Estimates, from a fitted model

# ML-estimated Vickers hardness H_V [gigapascals]; ML-estimated formation enthalpy [eV/atom]; ML-estimated average volume per atom [Å³ per atom]; ML-estimated shear modulus [GPa]; ML-estimated bulk modulus [gigapascals]
Rh0.9584Pd0.0196Ru0.026Pt0.006Ni0.006As: 7.4 -0.51 15.29 68 170
Sc0.9Y0.1BO3: 8.5 -3.36 10.46 71 160
YbAlMo: 4.74 -0.25 19.47 45.8 110
SrYCuTe3 [Pnma]: 1.85 -1.37 29.3 20.0 40
Dy2HgSe4: 1.93 -1.56 27.5 20.8 62
CdPt2S3: 3.17 -0.50 19.22 28.4 100
Mn2.66Rh1.5Pd3.5B2: 6.1 -0.42 12.72 66 170
Co3Al: 3.14 -0.25 11.65 64 170
Cu3N2O: 2.85 0.14 12.46 18.1 53
Zr0.1V0.9B: 25.8 -0.81 9.65 202 250
SrNi2: 3.81 -0.09 17.09 31.8 80
Ti0.92Si0.08P2: 9.3 -0.84 14.60 91 140
Pd0.99V0.01: 0.68 -0.02 14.85 47.2 190
CdAlAsSe: 2.86 -0.67 24.9 27.4 65
Pt0.99Sn0.01 [Fm-3m]: 0.65 0.01 15.13 61 290
Ce3Bi5O12: 4.42 -2.30 16.36 36.3 73
ErAl2N2: 10.4 -1.45 12.64 104 160
BaGeSb2S6: 1.85 -0.79 25.7 16.7 28